Learned estimates of DFT results for materials that may not exist:

ML-DFT (r2SCAN) run on Fe6CoGe (space group R-3m), (0001) facet finished: Ead of H using r²SCAN = -0.54 eV
ML-DFT (r2SCAN) run on Y2Sc2FePd6Au2 (space group P-3m1), (11-20) surface finished: Ead of F using r²SCAN = -2.37 eV
ML-RPBE run on HfO2 (space group P4_2/mnm), (100) facet finished: adsorption energy of atomic chlorine at the GGA-RPBE level = 0.89 eV
ML-RPBE run on BaNiSn6 (space group Cmmm), (010) facet finished: adsorption energy of atomic oxygen at the GGA-RPBE level = 0.18 eV
ML-BEEF-vdW, on RPBE's structures run on V6FeGa (space group Pm-3), (100) facet finished: CO adsorption energy (BEEF-vdW) = -2.49 eV
ML-RPBE run on ZnZrO3 (space group R-3), (0001) facet finished: adsorption energy of atomic hydrogen at the GGA-RPBE level = 1.47 eV
ML-DFT (r2SCAN) run on CrCo13Cu2Mo3 (space group P2), (10-1) surface finished: Ead of S using r²SCAN = -2.81 eV
an ML model of the study of adsorption in HSE06+D4 (starting from r2SCAN+rVV10's structures) run on Ba6PdP2 (space group C2/m), (010) facet finished: HSE06+D4 adsorption energy of sulfur = -2.90 eV
ML-DFT (r2SCAN) run on Re12Fe17 (space group I-43m), (110) facet finished: NH3 adsorption energy (r2SCAN) = -1.25 eV
ML-RPBE run on Zn4Ni24SnPb3 (space group Fm-3m), (110) facet finished: adsorption energy of atomic carbon at the GGA-RPBE level = 1.70 eV
ML-RPBE run on RbPa2P3 (space group P-3m1), (10-13) facet finished: adsorption energy of atomic sulfur at the GGA-RPBE level = -1.87 eV
ML-BEEF-vdW, on RPBE's structures run on LaMg2Ni (space group I4/mmm), (112) facet finished: E_ads(H) from BEEF-vdW = -0.60 eV
ML-RPBE run on PtCu (space group P6_3/mmc), (10-12) facet finished: DFT-RPBE OH adsorption energy = 0.41 eV
an ML model of the study of adsorption in HSE06+D4 (starting from r2SCAN's structures) run on Hf3Li4Al2 (space group P-62m), (11-21) facet finished: ΔE_ads(OH) at the HSE06-D4 level = -2.75 eV
ML-RPBE run on MnCo5Ga4 (space group P4/mmm), (110) facet finished: adsorption energy of atomic sulfur at the GGA-RPBE level = -2.01 eV
ML-RPBE run on LaAuAl (space group P6_3mc), (11-20) facet finished: adsorption energy of atomic nitrogen at the GGA-RPBE level = -1.54 eV
an ML model of the study of adsorption in HSE06+D4 (starting from r2SCAN's structures) run on LaF2C (space group R-3m), (0001) facet finished: HSE06+D4 adsorption energy of oxygen = 1.75 eV
an ML model of the study of adsorption in HSE06+D4 (starting from r2SCAN+rVV10's structures) run on PtTlSb (space group P4/nmm), (100) facet finished: ΔE_ads(H2O) at the HSE06-D4 level = -0.25 eV
ML-RPBE run on Ga2CoSb3 (space group P4/n), (110) facet finished: adsorption energy of atomic oxygen at the GGA-RPBE level = 0.63 eV
ML-RPBE run on Lu2Pt9Ga3 (space group C2/c), (001) surface finished: adsorption energy of atomic hydrogen at the GGA-RPBE level = -0.42 eV
an ML model of the study of adsorption in HSE06 (starting from r2SCAN+rVV10's structures) run on K2PbZn2S4 (space group C2/m), (001) facet finished: S adsorption energy (HSE06) = 0.67 eV
ML-DFT (r2SCAN) run on FeNi9Te2 (space group P4/mmm), (113) facet finished: Ead of H using r²SCAN = -0.80 eV
an ML model of the study of adsorption in HSE06 (starting from r2SCAN's structures) run on BaSn2O5 (space group Cmcm), (011) facet finished: HSE06 adsorption energy of OH = 1.40 eV
ML-DFT (r2SCAN) run on PdPtSe2S2 (space group R-3m), (11-23) facet finished: Ead of S using r²SCAN = -0.02 eV